ML estimates for possibly hypothetical materials (not simulated directly).

Calculations on the trigonal MgCl2 (0001)/rhombohedral RbPrSe2 (10-14) interface with ML-r2SCAN+rVV10 with HSE06 band edges (remark: 4f levels left out) yield a valence offset (film less substrate) of -4.22 eV. Calculations on fcc Ag (100)/CaPd5 (10-10) [P6/mmm], coincidence cell 4 with ML-r2SCAN+rVV10 (remark: this method failed a lab check) yield a work of separation of 2.71 J/m². With ML-DFT-HSE06, we obtain for CaInI3 (Cmcm) an electronic permittivity of 4.66. With ML-DFT-r2SCAN, we obtain for the ZrCa6Se8 (311) surface (Fm-3m) a surface energy of 0.74 J/m2. With ML-DFT-r2SCAN, we obtain for CrBiCa2O6 (P21/c) (remark: without LO-TO splitting) a top optical phonon of 662 cm-1. Calculations on the ordered In0.5Ga0.5P (110) surface (I-42d) (from the bulk band edges) with ML-DFT-HSE06 yield an ionization energy of 5.62 eV. With ML-r2SCAN+rVV10, we obtain for the K2OSnI2Cl4 (010) surface (P21/c) a surface energy of 0.18 J/m2. Calculations on Sb (0001) in contact with VC (001) with ML-r2SCAN+rVV10 (remark: this method failed a lab check) yield a work of separation of 0.61 J/m². With ML-DFT-r2SCAN, we obtain for the largely disordered Zr3Ti/HfO2 interface, with 7 interfacial O atoms per nm² (remark: a learned potential made the glass; this method failed a lab check) an effective work function of 3.55 eV. With ML-r2SCAN+U, we obtain for FeZn2SbTe6 (P21/m) a hole mass of 0.69 m_e. With ML-r2SCANh, we obtain for Ho2O6S (C2/c) a static permittivity of 12.5. With ML-DFT-r2SCAN, we obtain for Zn5ScYLa (I4/mmm) a predicted band gap of 0.00 eV.